{"compound": "ScZr2Rh4Al", "space_group": "R-3m", "method": "ML-DFT (r2SCAN)", "highest plasma frequency [eV]": 4.40}